Machine-learning estimates for real and hypothetical materials

amorphous Nb77Sr23 oxide by ML-DFT-r2SCAN (remark: a learned potential made the glass) => ε(0) 20.0
amorphous Se88La12 oxide by ML-DFT-r2SCAN (remark: a learned potential made the glass) => ε(0) 10.4
NaCl-type TbN(100) grown on tetragonal GeO2(100) by ML-r2SCAN+rVV10 (remark: this method failed a lab check) => ideal work of separation 0.76 J m-2
BaSr3Be2Zn4Cd2Te12 (Pmn2_1, no. 31) by ML-G0W0 with spin-orbit coupling => estimated bandgap 2.26 eV